Estimates for ideal, clean interfaces

the TaAs<sub>2</sub>(20-1)/HfSiS(001) interface was studied in ML-r²SCAN+rVV10, where its work of separation equals 0.84 J/m².
Fm-3m NbC(100) on R-3m PtCoO2(11-20) was studied in ML-r²SCAN+rVV10, where its work of separation equals 2.07 J/m².
the NbSe<sub>2</sub>(0001)/La<sub>2</sub>O<sub>2</sub>S(0001) interface was studied in ML-r²SCAN+rVV10 (remark: this method failed a lab check: work of separation), where its work of separation equals 0.5 J/m².
Within ML-r²SCAN+rVV10, Fm-3m Al(110) on P-4m2 AlInAs2(100) [zincblende (110)] (remark: this method failed a lab check: work of separation) is found to have a work of separation of 1.11 J/m².